Estimates for ideal, clean interfaces

Crystal  Theory  Remark  Work of separation [J/m²]
trigonal Ta₂C(101̄0)/orthorhombic GeF₂(101) junction  ML-predicted r2SCAN+rVV10  this method failed a lab check: work of separation  3.02
monoclinic CoGe(001)/cubic CsF(100) junction  ML-predicted r2SCAN+rVV10  this method failed a lab check: work of separation  0.82
orthorhombic IrGe(001)/tetragonal TaO₂(110) junction  ML-predicted r2SCAN+rVV10  -  1.32
orthorhombic CoB(001)/4H SiC(0001)A junction  ML-predicted r2SCAN+rVV10  this method failed a lab check: work of separation  4.89
bcc W(100)/monoclinic Zn₃Mo₂O₉(101) junction  ML-predicted r2SCAN+rVV10  this method failed a lab check: work of separation  2.53
cubic LaB₆(111)/cubic CoAl₂O₄(111) junction  ML-predicted r2SCAN+rVV10  this method failed a lab check: work of separation  1.29
NaCl-type ThGe(100)/cubic CsAu(110) junction  ML-predicted r2SCAN+rVV10  this method failed a lab check: work of separation  0.88
rhombohedral CdCl₂(0001)/cubic ScPdSb(100) junction  ML-predicted r2SCAN+rVV10  -  0.4
fcc Pd(100)/tetragonal CuMnAs(001) junction  ML-predicted r2SCAN+rVV10  -  4.53
hexagonal Zn(0001)/hexagonal BeO(112̄0) junction  ML-predicted r2SCAN+rVV10  this method failed a lab check: work of separation  0.39
cubic Ir₃Ge₇(100)/stannite Cu₂CdSnTe₄(001) junction  ML-predicted r2SCAN+rVV10  this method failed a lab check: work of separation  1.11
orthorhombic Cu₂SnTe₃(010)/tetragonal W₂B(211) junction  ML-predicted r2SCAN+rVV10  -  2.22
orthorhombic Cu₂SnTe₃(010)/rock-salt NaI(100) junction  ML-predicted r2SCAN+rVV10  this method failed a lab check: work of separation  0.24
R-3c IrF3(0001) on P-3m1 SnSe2(0001)  ML-predicted r2SCAN+rVV10  -  1.16
fcc Pb(100)/orthorhombic Si₂CN₄(100) junction  ML-predicted r2SCAN+rVV10  this method failed a lab check: work of separation  0.62
hexagonal Tc(0001)/orthorhombic TiSi(210) junction  ML-predicted r2SCAN+rVV10  -  4.24
P-3m1 SiTe2(01-11) on I4/mmm K2UO4(001)  ML-predicted r2SCAN+rVV10  this method failed a lab check: work of separation  0.19
fcc Pd(100)/anti-Ruddlesden–Popper Ca₄Bi₂O(001) junction  ML-predicted r2SCAN+rVV10  this method failed a lab check: work of separation  2.01
cubic LaSn₃(100)/β-Lu₂Si₂O₇(010) junction  ML-predicted r2SCAN+rVV10  this method failed a lab check: work of separation  1.15
rhombohedral PdCoO₂(0001)/tetragonal TeO₂(110) junction  ML-predicted r2SCAN+rVV10  this method failed a lab check: work of separation  2.02
monoclinic Ag₂SiS₃(101̄)/orthorhombic SrGa₂Te₄(010) junction  ML-predicted r2SCAN+rVV10  -  0.59
orthorhombic K₂Se₃(110)/zircon-type CaCrO₄(100) junction  ML-predicted r2SCAN+rVV10  -  0.47
tetragonal CuInS₂(101)/orthorhombic Ca₂SiO₄(100) junction  ML-predicted r2SCAN+rVV10  -  0.99
fcc Cu(111)/orthorhombic TiGe₂(010) junction  ML-predicted r2SCAN+rVV10  -  2.56
cubic NaBr(100)/CsCl-type TlCl(110) junction  ML-predicted r2SCAN+rVV10  -  0.25
cubic BaZrO₃(100)/cubic CsBr(110) junction  ML-predicted r2SCAN+rVV10  -  0.64
cubic GeTe(100)/SiC(110) [F4̄3m] junction  ML-predicted r2SCAN+rVV10  -  1.57
orthorhombic CoGe₂(201)/tetragonal MnAl(001) junction  ML-predicted r2SCAN+rVV10  -  3.08
cubic SrCl₂(111)/zinc-blende ZnTe(111)A junction  ML-predicted r2SCAN+rVV10  -  0.49
Fm-3m Co2FeAl(100) on R-3m Sr3V2O8(0001)  ML-predicted r2SCAN+rVV10  this method failed a lab check: work of separation  0.9
hexagonal Mg(0001)/tetragonal CaMoO₄(001) junction  ML-predicted r2SCAN+rVV10  this method failed a lab check: work of separation  0.8
rhombohedral IrF₃(101̄4)/hexagonal AgCoO₂(0001) junction  ML-predicted r2SCAN+rVV10  -  1.95